At the ML-r²SCAN level, the (301) facet of Mo3InN2 (I-4) shows an E_surf of 1.57 J m-2.
According to ML-r²SCAN, the (011) facet of Pd12Tl9Ca2Sr7Ba3 (P1) has an E_surf of 0.62 J m-2.
According to ML-r²SCAN+U+rVV10, the (111) facet of MoNiO4 (P-1) has an E_surf of 0.87 J m-2.
According to ML-r²SCAN+rVV10, the (010) surface of LiSnSe2 (Cm) has an E_surf of 0.39 J m-2.